Predictions of a model fitted to DFT

Task: estimate the ML-r2SCAN+rVV10 with HSE06 band edges result for ML ZrSe2 on a VSe2 electrode (remark: this method failed a lab check).
Answer: n-type barrier height 0.36 eV

Task: estimate the ML-r2SCAN+rVV10 with HSE06 band edges result for monolayer phosphorene on Ti(11-20) (remark: this method failed a lab check).
Answer: n-type barrier height 1.13 eV

Q: What does ML-r2SCAN+rVV10 with HSE06 band edges give for ML phosphorene on a CoSi2(111) electrode (remark: this method failed a lab check)?
A: The n-type barrier height is 0.56 eV.

Q: What does ML-r2SCAN+rVV10 with HSE06 band edges give for ML PtSe2 on a Pd(111) electrode (remark: this method failed a lab check)?
A: The n-type barrier height is 1.15 eV.

Task: estimate the ML-r2SCAN+rVV10 with HSE06 band edges result for ML GaSe on a Ti2CCl2 electrode (remark: this method failed a lab check).
Answer: n-type barrier height 1.36 eV

Task: estimate the ML-r2SCAN+rVV10 with HSE06 band edges result for ML GaTe on a Co(0001) electrode (remark: this method failed a lab check).
Answer: n-type barrier height 0.57 eV

Task: estimate the ML-r2SCAN+rVV10 with HSE06 band edges result for monolayer WSe2 on TaN(110) (remark: this method failed a lab check).
Answer: n-type barrier height 0.54 eV

Q: What does ML-r2SCAN+rVV10 with HSE06 band edges give for monolayer WSSe (S side down) on Au(111) (remark: this method failed a lab check)?
A: The n-type barrier height is 0.62 eV.

Q: What does ML-r2SCAN+rVV10 with HSE06 band edges give for ML ZrS3 on a Ti3C2Cl2 electrode (remark: this method failed a lab check)?
A: The n-type barrier height is 0.18 eV.

Task: estimate the ML-r2SCAN+rVV10 with HSE06 band edges result for ML MoSSe (S side down) on a Ru(11-20) electrode (remark: this method failed a lab check).
Answer: n-type barrier height 0.85 eV

Task: estimate the ML-r2SCAN+rVV10 with HSE06 band edges result for ML PdSe2 on a ZrSiTe electrode (remark: this method failed a lab check).
Answer: n-type barrier height 1.24 eV

Q: What does ML-r2SCAN+rVV10 with HSE06 band edges give for ML Bi2Te3 on an Ir(100) electrode (remark: this method failed a lab check)?
A: The n-type barrier height is -0.50 eV.

Q: What does ML-r2SCAN+rVV10 with HSE06 band edges give for monolayer HfSe2 on In(001) (remark: this method failed a lab check)?
A: The n-type barrier height is 0.21 eV.

Task: estimate the ML-r2SCAN+rVV10 with HSE06 band edges result for ML PtSe2 on a Sn(101) electrode (remark: this method failed a lab check).
Answer: n-type barrier height 0.73 eV

Q: What does ML-r2SCAN+rVV10 with HSE06 band edges give for monolayer BiOBr on IrTe2 (remark: this method failed a lab check)?
A: The n-type barrier height is 0.17 eV.

Task: estimate the ML-r2SCAN+rVV10 with HSE06 band edges result for ML GaSe on an Ir(111) electrode (remark: this method failed a lab check).
Answer: n-type barrier height 1.01 eV

Q: What does ML-r2SCAN+rVV10 with HSE06 band edges give for ML PdS2 on a MoSi2(110) electrode (remark: this method failed a lab check)?
A: The n-type barrier height is 0.67 eV.

Task: estimate the ML-r2SCAN+rVV10 with HSE06 band edges result for ML ZrS2 on a TaS2 electrode (remark: this method failed a lab check).
Answer: n-type barrier height 1.03 eV

Task: estimate the ML-r2SCAN+rVV10 with HSE06 band edges result for ML HfS2 on a Ta(110) electrode (remark: this method failed a lab check).
Answer: n-type barrier height 0.50 eV

Q: What does ML-r2SCAN+rVV10 with HSE06 band edges give for ML PbI2 on a Pd(110) electrode (remark: this method failed a lab check)?
A: The n-type barrier height is 0.88 eV.

Task: estimate the ML-r2SCAN+rVV10 with HSE06 band edges result for ML arsenene on a VTe2 electrode (remark: this method failed a lab check).
Answer: n-type barrier height 1.19 eV

Task: estimate the ML-r2SCAN+rVV10 with HSE06 band edges result for monolayer h-BN on Mg(10-10) (remark: this method failed a lab check).
Answer: n-type barrier height 2.19 eV

Task: estimate the ML-r2SCAN+rVV10 with HSE06 band edges result for ML ZrSe2 on a Mg(10-10) electrode (remark: this method failed a lab check).
Answer: n-type barrier height 0.21 eV

Task: estimate the ML-r2SCAN+rVV10 with HSE06 band edges result for monolayer SnSe2 on NbS2 (remark: this method failed a lab check).
Answer: n-type barrier height 0.98 eV